| Compound | Symmetry | Theory | Rate of change of the band gap with pressure [meV/GPa] |
|---|---|---|---|
| monoclinic Cs$_6$RaCa$_2$O$_9$ | #5 | ML-r2SCAN | 55 |
| Sr4TlGe2BiO10 | Cmm2 | ML-r2SCAN | -15 |